Learned estimates of DFT results for known or invented materials:

Calculations on Mn2Al4CoSi4 (R-3m, no. 166) with ML-DFT-r2SCAN yield a T_ord (mean field) of 202 K. Calculations on Fe2ZrZn (Imm2, no. 44) with ML-DFT-r2SCAN yield a reflectance at a wavelength of 650 nm of 55.3 %.